Estimates for ideal, clean interfaces

compound; theory; work of separation [J/m²]
P4₂/mnm ruthenium dioxide (110)/Pm3̄m TaIr₃(100) interface; estimated r2SCAN+rVV10; 3.81
F4̄3m aluminum arsenide (110)/R3̄m KHoS₂(0001) interface; estimated r2SCAN+rVV10; 0.2